Calculated results with some random noise added

[approximate HSE06] monoclinic HfO2 in P21/c, Ca-on-Hf substitution and S on the O sublattice side by side: binding energy (Fermi level at mid-gap) = 0.56 eV